Machine-learning estimates, not calculations

cobalt(110) [Fm-3m] deposited on Ba2OTe(001) [P4/nmm] by surrogate r²SCAN+rVV10 (remark: this method failed a lab check: work of separation) → W_sep 0.84 J/m2
terbium monotelluride (100) [Fm-3m] deposited on Zr2N2S(0001) [P6_3/mmc] by surrogate r²SCAN+rVV10 (remark: this method failed a lab check: work of separation) → W_sep 0.94 J/m2
CoPt(101) [P4/mmm] deposited on niobium gallium carbide (0001) [P6_3/mmc] by surrogate r²SCAN+rVV10 → W_sep 5.2 J/m2
niobium diselenide (0001) [P6_3/mmc] deposited on PtSn2(110) [Fm-3m] by surrogate r²SCAN+rVV10 → W_sep 0.67 J/m2
cesium chloride (110) [Pm-3m] deposited on hafnium oxide (110) [Pca2_1] by surrogate r²SCAN+rVV10 → W_sep 0.66 J/m2
CaMg2As2(10-11) [P-3m1] deposited on BaMg2Sb2(0001) [P-3m1] by surrogate r²SCAN+rVV10 → W_sep 0.89 J/m2
yttrium phosphide (100) [Fm-3m] deposited on platinum diphosphide (100) [Pa-3] by surrogate r²SCAN+rVV10 (remark: this method failed a lab check: work of separation) → W_sep 1.74 J/m2
titanium diselenide (0001) [P-3m1] deposited on NdMg2(111) [Fd-3m] by surrogate r²SCAN+rVV10 → W_sep 2.09 J/m2